LaSeF (P63/mmc), Mg on La's site, in the growth that favours it most by ML-r²SCAN with HSE06 band edges (remark: further charges may be stable) => defect formation energy with EF halfway between the VBM and CBM 1.96 eV
TiZrN2 (P4/mmm), neutral N vacancy, N-rich by ML-r2SCAN => energy of formation 3.05 eV
LiBr(100) (Fm-3m)/SrCuAs(10-10) (P6_3/mmc) by ML-r²SCAN+rVV10 with HSE06 band edges => valence band discontinuity ΔEv (positive if higher in LiBr) -4.28 eV
Y-Ca-Sn compound Y2CaSn2 (P4/mbm) by ML-r2SCAN => K0 58 GPa
Y2CeN3H (Immm) by ML-r2SCAN => electron band mass 3.5 m_e
RbAuFCl2 (C2/m) by ML-r²SCAN+rVV10 => estimated VBM–CBM gap 0.72 eV
lithium strontium antimonide (LiSrSb) (Pnma), (101) slab, from the bulk band edges by ML-HSE06 => valence band maximum below the vacuum level 3.05 eV
Be3NbN3 (P-6m2), (0001) surface by ML-r2SCAN => valence band maximum below the vacuum level 3.67 eV
Sc-Hf-V compound ScHf3V8 (Cm) by ML-r2SCAN => G-modulus 20.3 GPa
La3BiTe2 (P-3m1), La and Bi on each other's sites, charge: 0 by ML-r2SCAN => E_f (close antisite pair) 5.10 eV
potassium cesium thallium oxide (K2CsTlO3) (P2_1/c), (11-1) slab, from the bulk band edges by ML-r2SCAN => valence band maximum below the vacuum level 3.45 eV
NaSbO3/CaSnO3 on SrTiO3(001) by an ML model of a dielectric-dependent hybrid+SOC (remark: this method failed a lab check) => valence band discontinuity ΔEv (positive if higher in NaSbO3) -0.11 eV
Cr(110) deposited on SnO2(100) by ML-r²SCAN+rVV10 with HSE06 band edges => n-type Schottky barrier -0.54 eV
RbNp(MoO4)2 (P21/c) by ML-r²SCAN+U => estimated VBM–CBM gap 1.36 eV
Fe8Ni4PdPt (Pm) by ML-r2SCAN => estimated VBM–CBM gap 0.00 eV
magnesium nickel niobium oxide (Mg2NiNb2O8) (C222_1) by ML-r2SCAN => hole effective mass mp* 5.2 m_e
Ru(0001) deposited on PbWO4(101) by ML-r²SCAN+rVV10 with HSE06 band edges => n-type Schottky barrier 1.79 eV
Ti (P6_3/mmc), single aluminum impurity atom by ML-r2SCAN => enthalpy of solution from the pure element -1.01 eV
glassy La0.34Hf0.29Zr0.23Nb0.14O1.9 by ML-r²SCAN+rVV10 (remark: a learned potential made the glass) => Young's modulus E 107 GPa
DyScTiGe (Pmn21), (120) surface by ML-r2SCAN => surface energy 1.35 J m-2
CaZnSi3O8 (P-1) by ML-r2SCAN (remark: without LO-TO splitting) => highest optical phonon frequency at Γ 1135 1/cm
(001) Cs2SbBr5 surface (I4mm) by ML-r2SCAN => surface energy 0.09 J m-2
antiperovskite Ti3TlN by ML-r²SCAN, from the Fermi surface => mean free-carrier plasma frequency ωpl 1.71 eV
Ru(10-11)/single-layer antimonene contact by ML-r²SCAN+rVV10 with HSE06 band edges (remark: this method failed a lab check) => n-type Schottky barrier 0.95 eV